# Learned estimates of DFT results for materials that may not exist

Calculations on orthorhombic TaO(PO4) (#62) with ML-HSE06 yield a predicted band-gap energy of 4.66 eV. Calculations on monoclinic Na2Al2TeS3 (#5) with ML-HSE06 yield a predicted band-gap energy of 3.90 eV.